Estimates from a network trained on simulations for materials that may not exist (not first-principles results).

We ran ML-r²SCAN+rVV10 with HSE06 band edges on CaTiSiO$_{5}$(100) covered by BaAg$_{5}$(11$\bar{2}$1) (remark: this method failed a lab check) and found that its Schottky barrier height for electrons is 0.37 eV. We ran ML-r²SCAN on cubic intermetallic Sn$_{4}$MnBi (space group F$\bar{4}$3m) and found that its estimated band gap is 0.00 eV. We ran ML-r²SCAN+rVV10 on melt-quenched amorphous Ta$_{0.81}$Al$_{0.13}$La$_{0.06}$O$_{x}$ (remark: a learned potential made the glass) and found that its formation energy is -3.10 eV/atom. When an In$_{0.375}$Al$_{0.1875}$Ga$_{0.4375}$As/In$_{0.1875}$Al$_{0.0625}$Ga$_{0.75}$As$_{0.5}$Sb$_{0.5}$ heterostructure, coherently strained to (001)-oriented In$_{0.75}$Al$_{0.25}$As is calculated with ML-HSE06 with spin–orbit coupling (remark: this method failed a lab check), the barrier height for holes going from the first layer to the second layer is -0.33 eV.